# Learned estimates of DFT results (not simulated directly)

compound & symmetry & functional & r2SCAN high-frequency relative permittivity \\
\hline
MgAlSbS & Pca21 & ML-r2SCAN meta-GGA & 6.4 \\